ML estimates for real and hypothetical materials (not calculations):

KCa3(CN2)(N3)F4 in Cmme by ML-HSE06 hybrid DFT => estimated band gap 4.67 eV
MgGaSbTe in R3m by ML-HSE06+D3 => estimated band gap 1.15 eV